Estimates, from a fitted model

Columns: ML-estimated lattice parameter c [nm]; ML-estimated bulk modulus [GPa]; ML-estimated room-temperature thermal conductivity [W/(m K)]; ML-estimated formation enthalpy [eV/atom]
Ba3Mn5O16P2 (P-3m1, #164): 0.777, 95, 2.0, -2.62
Eu5P12Rh19 (P-62m): 0.3950, 158, 6.2, -0.98
CdNa6O4 (P63mc, #186): 0.686, 56, 3.5, -1.47
CuPdSn2 (P-3m1, #164): 0.640, 95, 45, -0.34
Be2Cl8CoK2 (R-3m, #166): 1.280, 18.8, 1.2, -1.78
NdB2In2 (P4/mbm): 0.785, 97, 26, -0.38
Co2I6MgTb (P4/mmm, #123): 1.148, 18.8, 0.73, -0.92
Eu6O12W (R-3, #148): 0.845, 148, 2.8, -3.30
SrIrCl6 (R-3): 1.329, 16.5, 1.0, -1.40
CsCr0.98Rh0.02F4 (P-62m): 0.644, 34.2, 1.1, -3.08
Cu3Sb0.83Ge0.17Se4 (I-42m, #121): 1.174, 63, 2.4, -0.22
Co2Na2O3 (P43212, #96): 0.767, 75, 3.3, -1.50
Mn8N3O10 (I4/mmm): 1.025, 113, 3.8, -1.48
Ni2SnP3H3O9 (R3m): 1.279, 52, 2.5, -1.69
CrSb2Ti4 (I4/mcm, #140): 0.520, 108, 2.6, -0.53
Nd0.92Ce0.08Pd0.72Bi2.14 (P4/nmm, #129): 0.897, 74, 9, -0.78